Estimates, from a fitted model

Columns: ML-estimated band gap [eV]; ML-estimated modulus of compression [gigapascals]
BeBi$_2$Se$_4$ (R$\bar{3}$m) = 0.72 38
YbCoTeO$_6$ = 2.73 140
KMg$_2$BBr$_2$O$_3$ = 6.69 29
LaOI$_{0.85}$Br$_{0.15}$ = 4.81 34
LiTi$_3$InS$_4$O$_{16}$ = 3.09 44
CaBa2AlN3 = 1.91 72
PrRuO3 = 0.33 180
Mg2BiVO6 = 2.94 79
Sn$_2$BiPb$_6$SF$_{17}$ = 3.73 39
Sn$_{0.26}$Pb$_{0.74}$Se (Fm$\bar{3}$m) = 0.06 51
CsSbTe$_{1.99}$S$_{0.01}$ = 0.46 17
Zn$_{0.1}$Hg$_{0.9}$H$_2$O$_2$ = 3.45 32
CuIn$_{0.66}$Ga$_{0.34}$S$_2$ = 1.73 75
AgCo(SAs4)2 = 0.83 58
TeBr$_2$ (tellurium(II) bromide) = 1.91 13
LiB$_{15}$ = 1.11 190